Learned estimates of DFT results for possibly hypothetical materials (not simulated directly).

boron silicon zirconium oxide glass (B0.77Si0.12Zr0.11O1.615); ML-r2SCAN+rVV10 (remark: a learned potential made the glass); density ρ 2.3 g/cm³
SiCaBON glass (25.3 at.% Si, 9.1 at.% Ca, 5.1 at.% B, 46.6 at.% O and 13.9 at.% N); ML-r2SCAN+rVV10 (remark: a learned potential made the glass); density ρ 2.6 g/cm³
amorphous Se42Hf31La27 oxide; ML-r2SCAN+rVV10 (remark: a learned potential made the glass); density ρ 6.1 g/cm³
amorphous Ti40Ta34Zr26 oxide; ML-r2SCAN+rVV10 (remark: a learned potential made the glass); density ρ 5.9 g/cm³
amorphous Sb37C12W51; ML-r2SCAN+rVV10 (remark: a learned potential made the glass); density ρ 11.6 g/cm³
non-crystalline Cu-Fe-Mo (33 at.% Fe and 17 at.% Mo, balance Cu); ML-r²SCAN (remark: a learned potential made the glass); density ρ 8.8 g/cm³
non-crystalline Co-C-Ta (6 at.% C and 2 at.% Ta, balance Co); ML-r²SCAN (remark: a learned potential made the glass); density ρ 9.1 g/cm³
amorphous Ni44B32Zr24; ML-r²SCAN (remark: a learned potential made the glass); density ρ 7.3 g/cm³
titanium hafnium phosphorus oxide glass (Hf/(Ti+Hf+P) = 0.27, P/(Ti+Hf+P) = 0.25); ML-r2SCAN+rVV10 (remark: a learned potential made the glass); density ρ 4.8 g/cm³
B-Fe-Zr glass (38 at.% Fe and 6 at.% Zr, balance B); ML-r²SCAN (remark: a learned potential made the glass); density ρ 6.3 g/cm³
tantalum titanium aluminum oxide glass (Ta0.8Ti0.15Al0.05O2.375); ML-r2SCAN+rVV10 (remark: a learned potential made the glass); density ρ 6.9 g/cm³
Ga-Se glass (45 at.% Se, balance Ga); ML-r2SCAN+rVV10 (remark: a learned potential made the glass); density ρ 5.0 g/cm³
SiZrON glass (38.1 at.% Si, 2.4 at.% Zr, 16 at.% O and 43.4 at.% N); ML-r2SCAN+rVV10 (remark: a learned potential made the glass); density ρ 3.1 g/cm³
lanthanum silicon hafnium oxide glass (Si/(La+Si+Hf) = 0.3, Hf/(La+Si+Hf) = 0.29); ML-r2SCAN+rVV10 (remark: a learned potential made the glass); density ρ 6.1 g/cm³
Te-Co glass (15 at.% Co, balance Te); ML-r2SCAN+rVV10 (remark: a learned potential made the glass); density ρ 5.8 g/cm³
non-crystalline Fe-Si-Nb-Zr (20 at.% Si, 10 at.% Nb and 4 at.% Zr, balance Fe); ML-r²SCAN (remark: a learned potential made the glass); density ρ 7.1 g/cm³
P-B-Zr glass (20 at.% B and 4 at.% Zr, balance P); ML-r²SCAN (remark: a learned potential made the glass); density ρ 3.5 g/cm³
SiAlBON glass (19.9 at.% Si, 12 at.% Al, 8 at.% B, 40.9 at.% O and 19.2 at.% N); ML-r2SCAN+rVV10 (remark: a learned potential made the glass); density ρ 2.6 g/cm³
aluminum calcium boron oxide glass (Ca/(Al+Ca+B) = 0.31, B/(Al+Ca+B) = 0.27); ML-r2SCAN+rVV10 (remark: a learned potential made the glass); density ρ 2.8 g/cm³
amorphous Ca54La46 oxynitride with 24% N; ML-r2SCAN+rVV10 (remark: a learned potential made the glass); density ρ 4.6 g/cm³
Te-Si-Ta glass (41 at.% Si and 16 at.% Ta, balance Te); ML-r2SCAN+rVV10 (remark: a learned potential made the glass); density ρ 5.4 g/cm³
non-crystalline Ca-Mg-Zr-Zn (23 at.% Mg, 12 at.% Zr and 8 at.% Zn, balance Ca); ML-r²SCAN (remark: a learned potential made the glass); density ρ 2.3 g/cm³
amorphous As25Ge9Si66; ML-r2SCAN+rVV10 (remark: a learned potential made the glass); density ρ 3.9 g/cm³
SiCaON glass (36.5 at.% Si, 5 at.% Ca, 19.3 at.% O and 39.2 at.% N); ML-r2SCAN+rVV10 (remark: a learned potential made the glass); density ρ 2.9 g/cm³